Surrogate-model predictions for real and hypothetical materials (not simulated directly).

ML-HSE run on Ba₂SrCr₂O₆ (I4/mmm) finished: electronic contribution to the dielectric constant = 4.4
ML-r²SCAN run on CoFeNb₂Te₄ (P3m1) finished: ΔE_f = -0.3 eV per atom